Estimates, from a fitted model

For each compound: ML-estimated band gap energy [eV]; ML-estimated linear thermal expansion coefficient [×10⁻⁶ K⁻¹]; ML-estimated formation enthalpy [eV per atom]; ML-estimated highest phonon frequency [THz]
F2Hg0.3Mn0.7 | 4.81 13.6 -2.5 14.2
Ba4Ga4SiSe12 | 2.63 13.4 -1.4 13.2
Ba3As3ClO10 | 4.87 15.3 -2.4 27.3
LiSi1.97N3C0.03 | 6.36 6.0 -1.3 31.3
Cs10Cd2Pb3Br9Cl17 | 3.05 33.5 -1.6 8.24
Cs2P2.94As0.06 | 1.40 26.3 -0.58 15.8
Ga1.6Ba0.4BP3O12 | 6.54 11.3 -2.6 40.1
Na2CuSe2 | 1.34 31.4 -0.8 7.14